{"compound": "Pd2Si (10−11) (Fe2P structure)–Pd (001) interface", "method": "ML-r2SCAN+rVV10", "remark": "this method failed a lab check", "work of separation [J/m²]": 3.34}
{"compound": "SnO (001) (litharge structure)–Nb (110) interface", "method": "ML-r2SCAN+rVV10", "remark": "this method failed a lab check", "work of separation [J/m²]": 1.54}
{"compound": "PdCoO2 (01−12) (delafossite structure)–Ce (001) interface", "method": "ML-r2SCAN+rVV10", "remark": "this method failed a lab check", "work of separation [J/m²]": 4.12}
{"compound": "LiTaO3 (11−20) (lithium niobate structure)–Mg (0001) interface", "method": "ML-r2SCAN+rVV10", "remark": "this method failed a lab check", "work of separation [J/m²]": 1.04}